Rh3IrCr4Cl24 (#5) by ML-HSE -> predicted band gap E_g 1.76 eV